Approximate values from a learned model for possibly hypothetical materials (not simulated directly).

According to ML-r2SCAN meta-GGA, Cu5SiAsS7 (space group P21, #4) has an electron effective mass of 0.9 m₀. According to ML-r2SCAN+U and HSE06, Ba2La2CoW2O12 (space group R-3m) has an ion-clamped dielectric constant of 4.6.